Approximate values from a learned model for possibly hypothetical materials.

With an ML model of a learned potential, we obtain for aluminum yttrium scandium silicon oxide glass (Y/(Al+Y+Sc+Si) = 0.06, Sc/(Al+Y+Sc+Si) = 0.06, Si/(Al+Y+Sc+Si) = 0.06) a density of 3.12 g/cm³.
With an ML model of a learned potential, we obtain for amorphous As94Mg6 oxide a density of 3.50 g/cm³.
Calculations on Ge–Si–Te glass (8 at.% Ge, 19 at.% Si and 73 at.% Te) with an ML model of a learned potential yield a density of 4.74 g/cm³.
Calculations on AlYSiOx glass (Al:Y:Si = 43:32:25) with an ML model of a learned potential yield a density of 3.57 g/cm³.
With an ML model of a learned potential, we obtain for amorphous Al72Se28 oxide a density of 3.29 g/cm³.
Calculations on Ge–Sb–Te–Se glass (30 at.% Ge, 12 at.% Sb, 36 at.% Te and 22 at.% Se) with an ML model of a learned potential yield a density of 5.22 g/cm³.
With an ML model of a learned potential, we obtain for amorphous Sb66Ta34 oxynitride with 35% N a density of 6.00 g/cm³.
With an ML model of a learned potential, we obtain for SiScSrOx glass (Si:Sc:Sr = 48:33:19) a density of 3.24 g/cm³.